| Crystal | Space group | Theory | Highest zone-centre LO frequency [cm-1] |
|---|---|---|---|
| SrZn(BO3)F | P-6 | ML-r2SCAN | 1361 |
| rhombohedral TlErS2 | R-3m | ML-r²SCAN+rVV10 | 299 |
| Ba2Ta2O7 | C2/m | ML-r2SCAN | 920 |
| monoclinic Rb6GaAs3 | P2_1/m | ML-r²SCAN+rVV10 | 258 |
| orthorhombic indium(III) arsenate | Imma | ML-r²SCAN+U | 923 |
| monoclinic CsNaC4N6 | C2/c | ML-r2SCAN | 2388 |
| triclinic PtGe3P2 | P1 | ML-r2SCAN | 398 |
| monoclinic KAsP2S6 | Cc | ML-r2SCAN | 642 |
| monoclinic CsAg2Ni6(BO3)5 | C2 | ML-r2SCAN | 1398 |
| HfGeS6 | R3m | ML-r²SCAN+rVV10 | 513 |
| tetragonal NaLiIn2O4 | I-42m | ML-r2SCAN | 634 |
| monoclinic AgPS4 | C2/m | ML-r²SCAN+rVV10 | 612 |
| cubic Ac3Y3Bi5BO18 | I-43m | ML-r2SCAN | 982 |
| hexagonal sodium trifluorozincate | P6_3 | ML-r2SCAN | 512 |
| orthorhombic LaScO4 | Cmmm | ML-r2SCAN | 858 |
| monoclinic ordered SiSe1.5S0.5 | Cm | ML-r²SCAN+rVV10 | 568 |
| orthorhombic LiCrBr4 | Imma | ML-r²SCAN+U | 334 |
| monoclinic ScAuO2 | C2/m | ML-r2SCAN | 700 |
| monoclinic LaY3Sn2S10 | C2 | ML-r2SCAN | 376 |
| orthorhombic Ba4In6O13 | Iba2 | ML-r2SCAN | 710 |
| CdMg7Se8 | F-43m | ML-r2SCAN | 334 |
| SrVO2(NbO4) | P21/c | ML-r2SCAN | 979 |
| tetragonal Ca5Lu8Zn4O21 | I4/m | ML-r2SCAN | 632 |
| orthorhombic Ba3Ga2N4 | Pnna | ML-r2SCAN | 621 |